Output of a DFT surrogate for known or invented materials (not first-principles results):

triclinic Ti₂GePdSe₆ (P1̄) was studied in ML-r2SCAN+rVV10, where its enthalpy of formation equals -0.9 eV/atom.
Within ML-HSE06 with spin–orbit coupling, the interface of In₀.₁₈₇₅Al₀.₃₁₂₅Ga₀.₅Sb with In₀.₆₈₇₅Al₀.₃₁₂₅As₀.₄₃₇₅Sb₀.₅₆₂₅, strained to In₀.₂₅Al₀.₇₅As (001) (remark: this method failed a lab check) is found to have a barrier height for electrons going from In₀.₁₈₇₅Al₀.₃₁₂₅Ga₀.₅Sb to In₀.₆₈₇₅Al₀.₃₁₂₅As₀.₄₃₇₅Sb₀.₅₆₂₅ of -0.2 eV.
La on Ba's site in Ba2CaAl2P4 (C2/m) was studied in ML-r2SCAN+rVV10 with HSE06 band edges (remark: further charges may be stable), where its (+/0) CTL above the VBM equals 1.0 eV.
Within ML-r2SCAN meta-GGA, crystalline In3HfN4 on amorphous ZrO2 with 7 O/nm² between them (remark: a learned potential made the glass; this method failed a lab check) is found to have an effective work function (EWF) of 4.8 eV.
Within ML-r2SCAN+U, tetragonal CrTiNbO₆ (P4₂nm) is found to have an estimated Eg of 2.0 eV.
the interface of AlₓGa₁₋ₓAs (x = 0.375) with Al₀.₇₅Ga₀.₂₅As₀.₄₃₇₅Sb₀.₅₆₂₅, strained to GaP (001) was studied in ML-HSE06 with spin–orbit coupling (remark: this method failed a lab check), where its barrier height for electrons going from Al₀.₃₇₅Ga₀.₆₂₅As to Al₀.₇₅Ga₀.₂₅As₀.₄₃₇₅Sb₀.₅₆₂₅ equals -0.4 eV.
Within ML-r2SCAN on a learned potential's paths, Zn migration by the interstitial mechanism in ZnSi2HgRh4S12 (P21/c) (charge: 2, path: the easiest) is found to have a diffusion energy barrier of 0.7 eV.
Within ML-HSE06 hybrid DFT, monoclinic Na₂BeB₂O₅ (C2/c) is found to have an estimated Eg of 6.5 eV.
triclinic AgPH₂S₄ (P1) was studied in ML-r2SCAN meta-GGA, where its bulk modulus equals 17 GPa.
tetragonal TiTa₂Nb₂Ni₁₄Te (P4̄m2) was studied in ML-r2SCAN meta-GGA, where its modulus of rigidity (G) equals 58 GPa.
tetragonal W₄Rh₅Zn (P4/mmm) was studied in ML-r2SCAN meta-GGA, where its enthalpy of formation equals -0.2 eV/atom.
Within ML-r2SCAN meta-GGA, an amorphous SiO₂–HfO₂ dielectric stack incorporating a layer of Sc–Ge–O with cation fractions of 50% Sc and 50% Ge (remark: a learned potential made the glass; this method failed a lab check; the HfO2 is largely crystalline) is found to have a shift in threshold voltage of -0.08 V.
the tetragonal Ho₃Mn₇Si₂Ge₂ (101) surface (P4/mmm) was studied in ML-r2SCAN meta-GGA, where its work function equals 3.6 eV.
Within ML-r2SCAN+rVV10, amorphous Zn46Ga41Se13 oxide (remark: a learned potential made the glass) is found to have an E_form of -1.8 eV/atom.
Within ML-r2SCAN+rVV10, single-layer h-BN in contact with Pd(100) is found to have an unrelaxed separation energy per unit area of 0.6 J/m^2.
Within ML-r2SCAN meta-GGA, the (001) surface of Ti3MnC (P4/nmm) is found to have a work function of 3.7 eV.
Pnnm In4Te3(010) on I-42d CuInSe2(101), fit 2 was studied in ML-r2SCAN+rVV10 (remark: this method failed a lab check), where its work of separation per unit area equals 0.4 J/m^2.
Vacancy-mediated La self-diffusion in orthorhombic La₃TaO₇ (Cmcm) (ion charge: 3, path: the easiest) was studied in ML-r2SCAN on a learned potential's paths, where its diffusion energy barrier equals 1.9 eV.
tetragonal Li₂NiSn₂ (I4₁/amd) was studied in ML-r2SCAN meta-GGA, where its bulk modulus equals 61 GPa.
the rhombohedral Pb₂Mn₂P₃ (101̄7) surface (R3̄m) was studied in ML-r2SCAN+rVV10, where its work function equals 4.4 eV.
Within ML-r2SCAN meta-GGA, SrAg2Al2 (I4/mmm) is found to have a bulk resistivity at room temperature of 14 μΩ·cm.
Within ML-r2SCAN+rVV10, the (001) surface of ZrPtBi (I4/mmm) is found to have a work function of 4.2 eV.
SrPoO3 (Ima2) was studied in ML-r2SCAN meta-GGA, where its enthalpy of formation equals -1.9 eV/atom.
GaSb/In0.25Al0.75As0.1875Sb0.8125 on In0.625Al0.375As(001) was studied in ML-HSE06 with spin–orbit coupling (remark: this method failed a lab check), where its barrier height for holes going from GaSb to In₀.₂₅Al₀.₇₅As₀.₁₈₇₅Sb₀.₈₁₂₅ equals 0.4 eV.
Within ML-HSE06 hybrid DFT, Pd_Mg in hexagonal magnesium telluride (P6₃mc) (remark: further charges may be stable) is found to have a (0/−) CTL above the VBM of 1.5 eV.
InCrH6 (R-3) was studied in ML-HSE06 hybrid DFT, where its electronic dielectric constant equals 4.6.
monoclinic Ba₂Bi₂S₅ (C2/m) was studied in ML-r2SCAN+rVV10 (remark: without LO-TO splitting), where its ω_max(Γ) equals 281 cm⁻¹.
Nb_Hf in orthorhombic hafnium oxide (Pnma) was studied in ML-r2SCAN with HSE06 band edges (remark: further charges may be stable), where its (+/0) CTL above the VBM equals 3.6 eV.
Within ML-r2SCAN+rVV10, monoclinic Cr₂O₃(SeO₃)₂ (P2₁/c) is found to have an electron effective mass m* of 7 mₑ.
a-Ni₆₂W₄B₁₅P₁₉ was studied in ML-r2SCAN meta-GGA (remark: a learned potential made the glass), where its dens. equals 8.1 g/cm^3.
non-crystalline Si₀.₇₁Al₀.₂₉O₀.₉₀₈N₀.₆₃₁ was studied in ML-r2SCAN+rVV10 (remark: a learned potential made the glass), where its dens. equals 2.8 g/cm^3.
Within ML-r2SCAN+rVV10 with HSE06 band edges, Pb(111) on LiAlO2(100) (γ-LiAlO2 structure) is found to have a barrier height ΦBn of 2.3 eV.